| Formula | Theory | Remark | Work of separation W$_{sep}$ without relaxation [J m-2] |
|---|---|---|---|
| Re$_3$Bi on an amorphous alumina substrate | ML-r2SCAN | a learned potential made the glass | 0.15 |
| largely disordered MoTl on amorphous ZrO2 with 4.5 O/nm² between them | ML-r2SCAN | a learned potential made the glass | 2.14 |
| Zr$_3$Ir on an amorphous silica substrate | ML-r2SCAN | a learned potential made the glass | 2.80 |
| AlAu on an amorphous hafnium oxide substrate, with 4.5 O/nm² at the interface | ML-r2SCAN | a learned potential made the glass | 3.51 |
| Hf$_3$Au on an amorphous alumina substrate | ML-r2SCAN | a learned potential made the glass | 3.16 |
| Sn$_3$Ni on an amorphous zirconia substrate | ML-r2SCAN | a learned potential made the glass | 0.37 |
| MoNb on amorphous HfO2 | ML-r2SCAN | a learned potential made the glass | 2.83 |
| ReZr on an amorphous hafnium silicate substrate, with 2 O/nm² at the interface | ML-r2SCAN | a learned potential made the glass | 2.48 |
| crystalline Zr$_3$TaC$_4$ on an amorphous zirconia substrate | ML-r2SCAN | a learned potential made the glass | 1.98 |
| crystalline AuTc on an amorphous hafnium oxide substrate | ML-r2SCAN | a learned potential made the glass | 1.38 |
| Y3La on amorphous HfSiO4 | ML-r2SCAN | a learned potential made the glass | 3.21 |
| crystalline W3VN4 on amorphous Al2O3 | ML-r2SCAN | a learned potential made the glass | 1.19 |